{"compound": "Rb2Sr(SeO4)2", "space_group": "No. 166", "method": "ML-DFT-r2SCAN", "formation energy per atom [eV/atom]": -1.67}
{"compound": "amorphous As83La10Y7 oxynitride with 40% N", "method": "ML-DFT-HSE06", "remark": "a learned potential made the glass", "estimated band gap including tail states [eV]": 3.35}